ML-r2SCAN+rVV10 with HSE06 band edges gives tetragonal YSi₂(001)/perovskite CaSnO₃(001) (remark: this method failed a lab check) an electron barrier of 0.26 eV.

ML-r2SCAN+rVV10 gives the (101) surface of AgCdZnN3 (space group C2/m) a work function of 4.36 eV.